Compound & Symmetry & Functional & Ideal PCE at 0.5 μm absorber thickness (direct transitions only) [%] \\
\hline
Gd$_{2}$Sr$_{2}$S$_{5}$ & P4mm & ML-r²SCAN shifted to the HSE06 gap & 6.9 \\
KSn$_{2}$As$_{3}$O$_{12}$ & P2$_{1}$/m & ML-r²SCAN shifted to the HSE06 gap & 0.0 \\